Machine-learning estimates, not calculations

Calculations on Im-3m K(100) on Pm-3m Ni3Ge(100) with ML-estimated r2SCAN+rVV10 yield a work of separation of 1.28 J/m2. Calculations on Cmcm LaRh(010) on Pm-3m Ca3PN(110) with ML-estimated r2SCAN+rVV10 (remark: this method failed a lab check: work of separation) yield a work of separation of 0.95 J/m2. Calculations on a Ti3B4(001)/Co2Al9(001) stack with ML-estimated r2SCAN+rVV10 yield a work of separation of 3.74 J/m2. With ML-estimated r2SCAN+rVV10, we obtain for a PdTe(10-10)/TiN(100) stack a work of separation of 0.9 J/m2. Calculations on Pnnm Pd2B(010) on Fdd2 Sr3As4(010) with ML-estimated r2SCAN+rVV10 (remark: this method failed a lab check: work of separation) yield a work of separation of 1.42 J/m2. With ML-estimated r2SCAN+rVV10, we obtain for Fm-3m TiC(100) on P4/nmm CaHBr(001) (remark: this method failed a lab check: work of separation) a work of separation of 0.24 J/m2. With ML-estimated r2SCAN+rVV10, we obtain for P6/mmm NbB2(11-20) on I4/mcm Ni2B(211) a work of separation of 4.39 J/m2. Calculations on a hexagonal GaN(11-20)/MgGeP2(100) stack with ML-estimated r2SCAN+rVV10 yield a work of separation of 1.27 J/m2. With ML-estimated r2SCAN+rVV10, we obtain for a HoTe(100)/Ag2BaGeS4(001) stack (remark: this method failed a lab check: work of separation) a work of separation of 0.77 J/m2. With ML-estimated r2SCAN+rVV10, we obtain for P63/mmc Tm(0001) on Pm-3m HoTl(111) a work of separation of 2.34 J/m2. Calculations on R-3c NdAlO3(11-20) on Fddd Sc2S3(001) with ML-estimated r2SCAN+rVV10 yield a work of separation of 1.01 J/m2. With ML-estimated r2SCAN+rVV10, we obtain for P-6m2 TaN(11-20) on Pm-3m LaMg(110) a work of separation of 2.88 J/m2. Calculations on a Nb3Ge(110)/Re(0001) stack with ML-estimated r2SCAN+rVV10 yield a work of separation of 4.76 J/m2. With ML-estimated r2SCAN+rVV10, we obtain for Pm-3m HoHg(110) on Pbcn W2C(010) a work of separation of 3.62 J/m2. With ML-estimated r2SCAN+rVV10, we obtain for a RuO2(100)/cubic CsPbBr3(110) stack (remark: this method failed a lab check: work of separation) a work of separation of 0.55 J/m2. With ML-estimated r2SCAN+rVV10, we obtain for Ta(110) on OsB2(110) (ruthenium diboride structure) (remark: this method has passed no lab check, and failed one on pairs that react) a work of separation of 5.38 J/m2.